Estimated by a model fitted to DFT

HfZrO4 (Pc), 1NN complex of the Ti_Hf substitutional defect with P occupying one O site, an ordered alloy
functional: ML-estimated HSE06
energy gain upon P_O(-1) + Ti_Hf(0) → P_O–Ti_Hf(-1): 0.69 eV